We used a machine-learned model to estimate what the named method would give for every value below; these are not calculations or measurements. Some random noise has been added.

For Fe(110)/rock salt-type NaCl(110) with 4.6 atoms of S per square nanometre between film and substrate (remark: not checked against measurements), the ML-predicted r2SCAN relaxed film-substrate work of separation is 0.3 J/m².
For the Pd(111)/HfO2(111) (baddeleyite structure) stack with S impurities at 9.2e14 cm⁻² between the layers (remark: not checked against measurements), the ML-predicted r2SCAN relaxed separation energy per unit area is about 0.2 J/m².
In the case of the Cu(111)/cuprite-type Cu2O(111) interface with 11.8 atoms of H per square nanometre (remark: not checked against measurements), the relaxed film-substrate work of separation from ML-predicted r2SCAN is 0.76 J/m².
In this work, the relaxed film-substrate work of separation for Bi(0001) on wurtzite-type ZnO(10-10) with F at a coverage of 0.86 ML between them (remark: not checked against measurements) at the ML-predicted r2SCAN level is 0.8 J/m².
Within ML-predicted r2SCAN, the work of separation (relaxed separated slabs minus the joined interface, per unit area, with the impurity on its preferred side) for an overlayer of AgMg(110) on bixbyite-type In2O3(110) with 2.1e14 atoms/cm² of Cl at the buried interface (remark: not checked against measurements) comes to about 1.7 J/m2.
Within ML-predicted r2SCAN+rVV10, the work of separation (relaxed separated slabs minus the joined interface, per unit area, with the impurity on its preferred side) for the Ag(111)-on-tetragonal zirconia-type ZrO2(001) interface carrying O at 0.72 monolayer coverage (remark: this method failed a lab check: a work of adhesion's change between two substrates) comes to about 0.7 J/m².
For a system consisting of the W(110)/Si-ended CoSi(111) (FeSi structure) stack with 0.86 ML of C between the layers (remark: this method has passed no lab check, and failed one on pairs that react), the ML-predicted r2SCAN+rVV10 relaxed separation work (lower of the values for leaving the impurity on the film or on the substrate) is about 3.17 J/m².
Note that the ML-predicted r2SCAN interfacial work of separation (both surfaces relaxed, impurity retained by the one that binds it more strongly) for HfC(001) (rock salt structure) coated with Cd(0001), with 9.3 atoms/nm² of N at the boundary (remark: not checked against measurements) is 0.5 J/m².
For the relaxed film-substrate work of separation of the K(110)-on-LaAlO3(11-20) (rhombohedral perovskite structure) interface carrying Mg at a dose of 4.9e14 cm^-2 (remark: not checked against measurements), ML-predicted r2SCAN yields 0.6 J/m2.
We report the ML-predicted r2SCAN work of separation (relaxed, with the impurity staying on whichever surface gives the lower energy) for the Ag(111)/rutile-type RuO2(110) junction incorporating O at a dose of 7.7e14 cm^-2 (remark: not checked against measurements) as about 1.2 J/m².
The ML-predicted r2SCAN+rVV10 value of the film-substrate work of separation (including relaxation, with the impurity remaining on the surface where it is more stable) for Na(110) on fluorite-type SrF2(111) with a sheet density of 8.3e14 O atoms per cm² where the two meet (remark: this method failed a lab check: a work of adhesion's change between two substrates) is about 0.6 J/m2.
Going by ML-predicted r2SCAN, the work of separation (relaxed separated slabs minus the joined interface, per unit area, with the impurity on its preferred side) for the Pt(111)/spinel-type MgAl2O4(001) interface with 1.4e15 atoms/cm² of B (remark: not checked against measurements) should be 0.3 J/m².
For Ru(0001) on OsO2(110) (rutile structure) with 2/3 ML of H between them (remark: not checked against measurements), the relaxed film-substrate work of separation expected from ML-predicted r2SCAN is 1.1 J/m².
Q: What is the ML-predicted r2SCAN+rVV10 relaxed work of adhesion for the Cu3Au(111)/IrO2(110) (rutile structure) boundary decorated with C at a coverage of 1/4 ML (remark: this method has passed no lab check, and failed one on pairs that react)? A: 2.1 J/m².
The ML-predicted r2SCAN+rVV10 functional places the work of adhesion (energy per area to part the interface into relaxed surfaces, leaving the impurity where the energy is lower) for the interface between Mo(110) and Si-ended CoSi(111) (FeSi structure) containing B at 5.0 atoms per nm² (remark: this method has passed no lab check, and failed one on pairs that react) at 4.5 J/m².
The short answer is that the ML-predicted r2SCAN+rVV10 relaxed film-substrate work of separation for an interface holding 13.6 F atoms per square nanometre between Cr(110) and matlockite-type LaOBr(001) (remark: this method failed a lab check: a work of adhesion's change between two substrates) is about 0.5 J/m².
Estimated relaxed film-substrate work of separation for a layer of Rh(111) on a substrate of LiF(110) (rock salt structure) with Si at an areal density of 3.8 nm^-2 sandwiched between them (remark: this method failed a lab check: a work of adhesion's change between two substrates) (ML-predicted r2SCAN+rVV10): 0.77 J/m².
